Machine-learning estimates, not calculations

A15 W (100)/Ni2B (110) | ML-predicted r2SCAN+rVV10 | work of separation W_sep 5.53 J m-2
ZrTe3 (001)/FeP2 (101) | ML-predicted r2SCAN+rVV10 (remark: this method failed a lab check: work of separation) | work of separation W_sep 0.86 J m-2
Ta2B (211)/ErNiSb (110) | ML-predicted r2SCAN+rVV10 (remark: this method failed a lab check: work of separation) | work of separation W_sep 2.98 J m-2
RuAl (110) on top of rock salt-type NbN (001) | ML-predicted r2SCAN+rVV10 (remark: this method has passed no lab check, and failed one on pairs that react) | work of separation W_sep 3.08 J m-2
t-ZrO2 (100)/AlAsO4 (10-12) | ML-predicted r2SCAN+rVV10 | work of separation W_sep 1.59 J m-2
C2/m TaSb2(10-1) on Pm-3m PdCu3(100) | ML-predicted r2SCAN+rVV10 | work of separation W_sep 2.02 J m-2
ZnSiO3 (110)/CaO (100) | ML-predicted r2SCAN+rVV10 | work of separation W_sep 0.73 J m-2
Ta (100)/Ge3N4 (10-10) | ML-predicted r2SCAN+rVV10 (remark: this method failed a lab check: work of separation) | work of separation W_sep 4.38 J m-2
HfTe2 (0001)/Er2O2Se (0001) | ML-predicted r2SCAN+rVV10 (remark: this method failed a lab check: work of separation) | work of separation W_sep 0.44 J m-2
IrO2 (100)/InGaSb2 (100) [zincblende (110)] | ML-predicted r2SCAN+rVV10 (remark: this method failed a lab check: work of separation) | work of separation W_sep 2.09 J m-2
ScCl3 (0001)/hexagonal GaN (0001)A | ML-predicted r2SCAN+rVV10 | work of separation W_sep 1.02 J m-2
I4/mcm KN3(112) on R-3m CuInO2(11-20) | ML-predicted r2SCAN+rVV10 | work of separation W_sep 0.7 J m-2